Estimates, from a fitted model

# ML-estimated band gap [eV]
Fe0.25In1.75Se3: 1.37
P2_1 HgRb2I4: 2.93
LiIn(GeO3)2: 4.51
GaKTe2: 1.65
I-4 SnHgRb2Se4: 2.08
BaHfS2.4Se0.6: 1.84
MoBi2I2O11: 3.01
CdSiSb2: 0.99
InSr2PO6: 4.60
Bi2O2.72Se0.28: 2.37
Lu0.6Tb0.4VO4: 3.58
PdGa6Hf3Ba3Se20: 1.73
C0.2N2.8SbZn2: 2.00
K0.5Na0.5GaGeS4: 3.23
CsScSe1.8S0.2O6: 5.17
Sr2Ni0.56Cu0.44TeO6: 2.87
Sn3Rb3CsS8: 2.73
Sn0.53Ge0.47Se: 0.95
Mg0.4Ti0.6N: 1.89
Eu2Ce3I3O5: 2.46
CsPbI0.53Br2.47: 2.28
P-3m1 Mn0.9024Zn0.0376Sn0.82Bi2.02Te5: 0.26
GaTb4SbSe9: 1.51
WSeO: 1.40
CaAlVO5: 3.00
KGa0.8Al0.2O2: 4.90
BaSbSe3: 1.38
CeSCl: 2.29
KAu0.5Fe0.5Cl4: 1.81
HgI0.8Cl0.2: 2.39
Sn2K6S7: 2.90
SnCdLi2Te4: 1.13